Learned estimates of DFT results (not simulated directly).

triclinic Ga2 In2 S1 Sb2 Sn1 (P-1, triclinic), (011) slab
functional: ML-r2SCAN+rVV10
ionization energy: 4.72 eV

monoclinic Al1 Ba1 Bi1 Se4 (P21/m, monoclinic), (012) slab
functional: ML-r2SCAN+rVV10
ionization energy: 5.36 eV

monoclinic Cu2 Hf3 S8 Tl2 (C2/m, monoclinic), (10-1) slab
functional: ML-r2SCAN
ionization energy: 5.01 eV

monoclinic Cu8 Fe1 Ga7 O16 (C2/m, monoclinic), (120) slab
functional: ML-r2SCAN
ionization energy: 4.51 eV

orthorhombic Na2 Se3 Si1 (Cmc21, orthorhombic), (010) slab
functional: ML-r2SCAN
ionization energy: 5.01 eV

YLuSc2O6 (Pmc21), (100) surface
functional: ML-r2SCAN
ionization energy: 5.70 eV

orthorhombic Cd1 Cu2 S4 Si1 (Pmn21, orthorhombic), (010) slab
functional: ML-r2SCAN+rVV10
ionization energy: 5.30 eV

monoclinic Cr1 Cu1 Hf1 S4 (P2/m, monoclinic), (10-1) slab
functional: ML-r2SCAN+rVV10
ionization energy: 5.47 eV

triclinic Cd2 Na1 O2 Se2 Y1 (P1, triclinic), (110) slab
functional: ML-r2SCAN+rVV10
ionization energy: 5.32 eV

trigonal gadolinium fluoride (GdF3) (P-3c1, trigonal), (10-12) slab
functional: ML-r2SCAN
ionization energy: 8.83 eV

orthorhombic Ce1 O3 Ra1 (Imma, orthorhombic), (121) slab
functional: ML-r2SCAN
ionization energy: 5.19 eV

rhombohedral Cs1 S2 Y1 (R-3m, rhombohedral), (10-14) slab
functional: ML-r2SCAN+rVV10
ionization energy: 4.52 eV

orthorhombic In2 N4 Sn1 Zn1 (Pmn21, orthorhombic), (010) slab
functional: ML-r2SCAN
ionization energy: 5.36 eV

orthorhombic Ca3 Cs2 S4 (Ibam, orthorhombic), (010) slab
functional: ML-r2SCAN
ionization energy: 4.33 eV

tetragonal Ag1 Cs1 S2 (P42/ncm, tetragonal), (102) slab
functional: ML-r2SCAN
ionization energy: 3.94 eV

Li3Mg2NbO6 (Fddd), (001) surface
functional: ML-r2SCAN+rVV10
ionization energy: 5.56 eV

tetragonal Ba1 Mg2 N4 W1 (I-42m, tetragonal), (103) slab
functional: ML-r2SCAN
ionization energy: 3.39 eV

tetragonal Al2 O5 Si1 (I41/amd, tetragonal), (001) slab
functional: ML-r2SCAN
ionization energy: 7.50 eV

orthorhombic Br5 Co1 Ga1 (Immm, orthorhombic), (110) slab
functional: ML-r2SCAN
ionization energy: 6.92 eV

monoclinic Ag40 O32 Si7 Zr1 (Cm, monoclinic), (11-4) slab
functional: ML-r2SCAN
ionization energy: 5.50 eV

trigonal Cu1 Li1 Mg1 Se2 (P3m1, trigonal), (0001) slab
functional: ML-r2SCAN
ionization energy: 4.08 eV

ZnSiN2 (I-42d), (110) surface
functional: ML-PBEsol
ionization energy: 5.98 eV

triclinic H1 Mo2 O13 Rb1 S2 (P-1, triclinic), (001) slab
functional: ML-r2SCAN+rVV10
ionization energy: 7.44 eV

monoclinic O8 P2 Pb1 Ti1 (C2/c, monoclinic), (100) slab
functional: ML-r2SCAN
ionization energy: 6.36 eV